Neural-network predictions (not first-principles results).

Q: What does ML-r2SCAN give for TiTa₆Nb₂ (space group #8)?
A: The modulus of rigidity is 52 GPa.